Surrogate-model predictions for materials that may not exist.

formula  space group  case  method  solution energy relative to the elemental solute [eV]
Cu  -  dilute-limit Mo incorporation  ML-r²SCAN  2.04
rhombohedral Rh  #166  dilute-limit Fe incorporation  ML-r²SCAN+rVV10  -0.26
W  -  dilute-limit Si incorporation  ML-r²SCAN  0.53
Ru  P63/mmc  dilute Nb solute  ML-r²SCAN  -0.55
Pt  -  dilute-limit Te incorporation  ML-r²SCAN  0.65
hexagonal Hf  #194  dilute-limit Al incorporation  ML-r²SCAN  -0.63
hexagonal Zn  #194  dilute-limit Si incorporation  ML-r²SCAN  0.77